Surrogate-model predictions

Q: What does ML-HSE06 give for the 1NN complex of Mn at an interstitial site with the Al-on-Hf substitution in polar orthorhombic HfO2 (remark: shallow levels aren't counted)?
A: The thermodynamic +4/+3 level above the valence band is 0.93 eV.

Q: What does ML-estimated HSE06 give for interstitial Ni and a single W atom replacing Al on neighbouring sites in wurtzite AlN (remark: shallow levels aren't counted)?
A: The transition level above valence band (-1/-2) is 5.32 eV.

Q: What does ML-predicted HSE06 give for a nearest-neighbor pair of a vacant oxygen site and antimony on the aluminum site in θ-Al2O3 (remark: shallow levels aren't counted)?
A: The +1/0 ionization level above the VBM is 4.14 eV.

Task: estimate the ML-predicted HSE06 result for the Ti_C-C_i complex in 4H-SiC [P63mc] (remark: shallow levels aren't counted).
Answer: (+1/0) level measured from the valence band maximum 1.63 eV